Estimated by a model fitted to DFT

Formula; Theory; Remark; Work of separation [J/m²]
Pm3̄m ErMg(100)/P6₃mc gallium nitride (101̄0); ML-predicted r2SCAN+rVV10; this method failed a lab check: work of separation; 3.03
I41md NbP(103) on P-3m1 TiTe2(0001); ML-predicted r2SCAN+rVV10; -; 0.57
P6₃/mmc ruthenium(0001)/P4mm barium titanate (210); ML-predicted r2SCAN+rVV10; this method failed a lab check: work of separation; 1.56
I4̄2m copper zinc germanium selenide (001)/Cmce Bi₂TeO₆(010); ML-predicted r2SCAN+rVV10; -; 0.82
P6₃22 barium aluminate (0001)/P3̄m1 neodymium oxide (0001); ML-predicted r2SCAN+rVV10; -; 1.72
Pnma SRO(100)/Pm3̄m CoGa(110); ML-predicted r2SCAN+rVV10; -; 1.87
Imma BaAg₂(112)/P2₁/c SrBiO₃(101̄); ML-predicted r2SCAN+rVV10; this method failed a lab check: work of separation; 2.08
I4/mcm pentatungsten trisilicide (110)/P3₁21 germanium dioxide (101̄1); ML-predicted r2SCAN+rVV10; this method failed a lab check: work of separation; 2.49
P2₁3 PtAl(100)/Pnma titanium monoboride (001); ML-predicted r2SCAN+rVV10; -; 3.29
Im3̄m tungsten(110)/Cmc2₁ HfGeTe₄(010); ML-predicted r2SCAN+rVV10; this method failed a lab check: work of separation; 1.85
Fm3̄m potassium sulfide (111)/R3̄m KNdTe₂(0001); ML-predicted r2SCAN+rVV10; -; 0.48
F4̄3m niobium iron antimonide (110)/Pnma beryllium aluminate (100); ML-predicted r2SCAN+rVV10; -; 1.41
I4/mmm In(101) on F-43m GaN(110); ML-predicted r2SCAN+rVV10; this method failed a lab check: work of separation; 1.28
P6₃/mmc magnesium(0001)/Pmn2₁ Cu₂MgSiSe₄(110); ML-predicted r2SCAN+rVV10; this method failed a lab check: work of separation; 0.56
Pm3̄m ErMg(110)/Fd3̄m NdPt₂(100); ML-predicted r2SCAN+rVV10; -; 3.17
P6̄m2 tungsten carbide (101̄1)/I4/mmm titanium trialuminide (112); ML-predicted r2SCAN+rVV10; -; 3.73
Fm3̄m platinum(111)/P6/mmm CoSn(202̄1); ML-predicted r2SCAN+rVV10; -; 3.69
I4/mcm diiron boride (001)/Pm3̄n V₃Sb(100); ML-predicted r2SCAN+rVV10; -; 4.95
P6222 NbGe2(0001) on Pnma SrCO3(001); ML-predicted r2SCAN+rVV10; this method failed a lab check: work of separation; 0.75
Fd-3m ZrMo2(111) on P63/mmc MoTe2(0001); ML-predicted r2SCAN+rVV10; this method failed a lab check: work of separation; 1.63
Fm3̄m gold(100)/P4₂/nmc zirconia(001); ML-predicted r2SCAN+rVV10; this method failed a lab check: work of separation; 0.65
P2₁/c Co₂Al₉(101)/P6₃/mmc chromium antimonide (101̄0); ML-predicted r2SCAN+rVV10; -; 1.81
R3̄m potassium lanthanum sulfide (101̄4)/Pm3̄m thallium chloride (100); ML-predicted r2SCAN+rVV10; -; 0.3
R3̄m SrSn₂As₂(0001)/P6₃mc cadmium selenide (0001)B; ML-predicted r2SCAN+rVV10; this method failed a lab check: work of separation; 0.57
I4/m Ta4N5(001) on I41md TaAs(001); ML-predicted r2SCAN+rVV10; -; 3.54
P4/mmm Ba₂Nb₅O₉(001)/Pm3̄m barium stannate (100); ML-predicted r2SCAN+rVV10; this method failed a lab check: work of separation; 3.2
Im-3m W(100) on Cmc21 Ag2GeS3(100); ML-predicted r2SCAN+rVV10; this method failed a lab check: work of separation; 2.58
scandium(0001) on a silicon nitride (101̄0) (α-silicon nitride structure) substrate; ML-predicted r2SCAN+rVV10; this method failed its lab check; 3.6
Cmcm hafnium disilicide (010)/Fd3̄m lanthanum stannate (100); ML-predicted r2SCAN+rVV10; this method failed a lab check: work of separation; 2.88
Fm-3m ScSb(100) on P4/n SrBr2(001); ML-predicted r2SCAN+rVV10; this method failed a lab check: work of separation; 0.36
Pm-3m YZn(100) on Fm-3m Pt(111); ML-predicted r2SCAN+rVV10; -; 4.95
P4₁32 Mo₃Al₂C(110)/P6₃/mmc nickel arsenide (101̄0); ML-predicted r2SCAN+rVV10; -; 2.78